## V2AlC on a Si(111) substrate
ML-r2SCAN with HSE06 band edges results
remark: this method failed a lab check
Schottky barrier to the conduction band: 0.40 eV

## trigonal Ca3Ag2Sn2As4 (calcium silver tin arsenide) (P-3m1, #164)
ML-r2SCAN+rVV10 results
shear modulus G: 27.3 GPa